Formula  Symmetry  Method  Remark  ω_max(Γ) [cm^-1]
tetragonal Be4P2Te  I-4m2  ML-r2SCAN+rVV10  without LO-TO splitting  640
SrTa8N14  Cmcm  ML-r2SCAN  without LO-TO splitting  935
RbH4Cl  Pmmn  ML-r2SCAN+D4  without LO-TO splitting  2768
Ba4La6Ga4RuO18  I4/m  ML-r2SCAN  without LO-TO splitting  668
trigonal SrMg2N2  P-3m1  ML-r2SCAN  without LO-TO splitting  506
tetragonal Zn2TeO4  P4122  ML-r2SCANh  without LO-TO splitting  720
triclinic Ag2ZnSnTe2S2  P-1  ML-r2SCAN+rVV10  without LO-TO splitting  327
hexagonal lanthanum indate  P63cm  ML-r2SCAN  without LO-TO splitting  610